Estimated by a model fitted to DFT

According to estimated HSE06, a complex of an O interstitial and a vanadium interstitial in β-silicon nitride has a binding energy (positive if they attract) (O_i(0) + vanadium_i(+1) → O_i–vanadium_i(+1)) of 2.08 eV.
According to ML-estimated HSE06, a single N vacancy with Sr substituting for Ga as its nearest neighbour in wurtzite GaN has a binding energy (positive if they attract) (Fermi level at the valence band's top) of 2.02 eV.
According to estimated HSE06, the Zn_Ge-Zn_Ge complex in diamond-cubic Ge (Fd-3m) has a pair binding energy (Zn_Ge(-2) + Zn_Ge(-2) + 3 h⁺ → Zn_Ge–Zn_Ge(-1)) of -0.11 eV.
At the ML-predicted HSE06 level, the Li interstitial adjacent to a single O interstitial in β-Ga2O3 shows a binding energy, neutral complex from neutral partners of 1.56 eV.
At the ML-estimated HSE06 level, the 1NN complex of S at a site normally held by C with the W-on-C substitution in diamond shows a binding energy associated with S_C(-1) + W_C(-1) → S_C–W_C(-2) of 3.48 eV.
At the ML-predicted HSE06 level, a single Li interstitial and a single Be interstitial on neighbouring sites in θ-Al2O3 shows a pair binding energy at total charge +3 of -0.89 eV.
At the estimated HSE06 level, the Ga_Si-In_C pair in 4H-SiC shows a Fermi-level-dependent binding energy at mid-gap of 0.29 eV.
According to ML-estimated HSE06, Nb on Ga's site next to Y on Ga's site in cubic GaAs has a binding energy for Nb_Ga(+1) + Y_Ga(0) → Nb_Ga–Y_Ga(+1) of 0.1 eV.